Machine-learning estimates, not calculations

compound  theory  remark  work of separation [J m⁻²]
FeAl3Si2(001)/CaSe(100) interface  ML-predicted r²SCAN+rVV10  this method failed a lab check: work of separation  1.04
Cd(0001) deposited on corundum-type In2O3(11−20)  ML-predicted r²SCAN+rVV10  this method failed a lab check: a work of adhesion's change between two substrates  0.89
NbRh3(100)/Ni(111) interface  ML-predicted r²SCAN+rVV10  -  5
SrMg(110)/Ge(100) interface  ML-predicted r²SCAN+rVV10  this method failed a lab check: work of separation  2.12
Au2O3(010)/BaO(100) interface  ML-predicted r²SCAN+rVV10  -  1.82
Ca(001) deposited on V-terminated V2AlC(0001)  ML-predicted r²SCAN+rVV10  this method has passed no lab check, and failed one on pairs that react  2.11
HfC(100)/SnS2(0001) interface  ML-predicted r²SCAN+rVV10  this method failed a lab check: work of separation  0.82
WC(11-20)/KPrS2(10-14) interface  ML-predicted r²SCAN+rVV10  this method failed a lab check: work of separation  1.27
SrGa4O7(100)/PbO(100) interface  ML-predicted r²SCAN+rVV10  -  0.61
Al(110)/Ru5Si3(110) interface  ML-predicted r²SCAN+rVV10  -  4.27
Bi(01-12)/Mg2Si(110) interface  ML-predicted r²SCAN+rVV10  this method failed a lab check: work of separation  0.96
I41/amd Mo2N(001) on Pm-3m AuZn(110)  ML-predicted r²SCAN+rVV10  -  2.67
Hf(0001) deposited on MgO(110)  ML-predicted r²SCAN+rVV10  this method failed a lab check: a work of adhesion's change between two substrates  2.3
NbIr3(100)/TaIr3(100) interface  ML-predicted r²SCAN+rVV10  -  7.98
YGe3(021)/CaSnF6(11-20) interface  ML-predicted r²SCAN+rVV10  this method failed a lab check: work of separation  0.75
Sn(100)/Ag2GeS3(010) interface  ML-predicted r²SCAN+rVV10  this method failed a lab check: work of separation  0.75
α-W(111)/Ag2BaS2(0001) interface  ML-predicted r²SCAN+rVV10  this method failed a lab check: work of separation  2.81
InF3(10-14)/MgF2(110) interface  ML-predicted r²SCAN+rVV10  -  1.09
InTe(100)/Ba2OTe(001) interface  ML-predicted r²SCAN+rVV10  this method failed a lab check: work of separation  0.44
TiAl3(001)/Sr4As2O(001) interface  ML-predicted r²SCAN+rVV10  this method failed a lab check: work of separation  1.03
I4/mmm Na4OI2(001) on Fm-3m MgS(100)  ML-predicted r²SCAN+rVV10  -  0.24
Cmcm ZrSi2(010) on Fd-3m Ge(110)  ML-predicted r²SCAN+rVV10  this method failed a lab check: work of separation  2.5
TaAs2(20-1)/IrO2(110) interface  ML-predicted r²SCAN+rVV10  -  1.99
Al(100)/Mo3Ge(100) interface  ML-predicted r²SCAN+rVV10  -  3.85
ZrTe5(010)/Ge2As2Te5(0001) interface  ML-predicted r²SCAN+rVV10  this method failed a lab check: work of separation  0.24
NbAu2(10-10)/YMg(110) interface  ML-predicted r²SCAN+rVV10  -  3.09
P63/mmc Pt2Si3(0001) on Pm-3m BaNbO3(100)  ML-predicted r²SCAN+rVV10  -  1.59
Co(0001) deposited on LaGaO3(120)  ML-predicted r²SCAN+rVV10  this method failed a lab check: a work of adhesion's change between two substrates  1.4
YP(100)/RbTbS2(10-11) interface  ML-predicted r²SCAN+rVV10  this method failed a lab check: work of separation  0.45
SrHg(111)/Mo2GaC(0001) interface  ML-predicted r²SCAN+rVV10  -  2.3
P4/mmm CuAu(001) on Im-3m Ra(110)  ML-predicted r²SCAN+rVV10  -  2.01
R-3m PdCoO2(01-12) on Fm-3m PaAs(100)  ML-predicted r²SCAN+rVV10  -  2.65